Machine-learning estimates, not calculations

Calculations on a film of TiO<sub>2</sub> (110) [P4<sub>2</sub>/mnm] on YI<sub>3</sub> (0001) with estimated r2SCAN+rVV10 yield a work of separation of 0.24 J m⁻². With estimated r2SCAN+rVV10, we obtain for a film of WSi<sub>2</sub> (001) on LaMg<sub>2</sub> (110) a work of separation of 2.84 J m⁻².